Estimates for ideal, clean interfaces

Crystal & Method & Work of separation [J/m²] \\
\hline
MgPd (100) [Pm-3m]/TaS2 (0001) [P63/mmc] interface & ML-r2SCAN+rVV10 & 2.2 \\
Pt2Si (100) [I4/mmm]/VTc (100) [Pm-3m] interface & ML-r2SCAN+rVV10 & 4.3 \\
P21/c Co2Al9(001) on Im-3m Cs(100) & ML-r2SCAN+rVV10 & 0.85 \\
Ti8C5 (0001) [R-3m]/SrMg (110) [Pm-3m] interface & ML-r2SCAN+rVV10 & 2.28 \\